ML estimates for real and hypothetical materials

junction between In₀.₃₇₅Ga₀.₆₂₅As₀.₈₁₂₅Sb₀.₁₈₇₅ and In₀.₄₃₇₅Ga₀.₅₆₂₅P₀.₅Sb₀.₅, strained to Zn₀.₇₅Cd₀.₂₅Se (110) by ML-HSE06 + SOC (remark: this method failed a lab check) → conduction band offset of In₀.₄₃₇₅Ga₀.₅₆₂₅P₀.₅Sb₀.₅ with respect to In₀.₃₇₅Ga₀.₆₂₅As₀.₈₁₂₅Sb₀.₁₈₇₅ 0.4 eV
junction between InₓGa₁₋ₓAs (x = 0.5) and Al₀.₅₆₂₅Ga₀.₄₃₇₅As₀.₆₈₇₅P₀.₃₁₂₅, strained to AlAs₀.₉₃₇₅Sb₀.₀₆₂₅ (001) by ML-HSE06 + SOC (remark: this method failed a lab check) → conduction band offset of Al₀.₅₆₂₅Ga₀.₄₃₇₅As₀.₆₈₇₅P₀.₃₁₂₅ with respect to In₀.₅Ga₀.₅As 0.5 eV